Surrogate-model predictions

3C-SiC, complex of B on the C sublattice and one K atom in place of a host C atom at nearest-neighbour separation by surrogate HSE06 (remark: shallow levels aren't counted) -> transition level above valence band (+3/+2) 0.12 eV